# Predictions of a model fitted to DFT for known or invented materials (not simulated directly)

[ML-r2SCAN on a learned potential's paths] CaPdP [F4̄3m], interstitial Ca diffusion, path: the easiest: activation energy for migration = 0.65 eV
[ML-r2SCAN on a learned potential's paths] Pb5O4 [Pmmn], O migration by the vacancy mechanism, path: the easiest: activation energy for migration = 0.60 eV